Surrogate-model predictions

ML-estimated r2SCAN+rVV10 gives orthorhombic Cu<sub>3</sub>Al (100) grown on monoclinic InNbO<sub>4</sub> (110) (remark: this method failed a lab check: work of separation) a work of separation of 1.38 J/m².